Calculated results with some random noise added

approximate HSE06 run on rutile SnO2 in P42/mnm, F on O's site next to interstitial H finished: binding energy (positive if they attract) (Fermi level at the valence band's top) = -0.21 eV
approximate HSE06 run on diamond cubic Si, Ga_Si-Sn_Si pair finished: binding energy (positive if they attract) (Fermi level at mid-gap) = -0.04 eV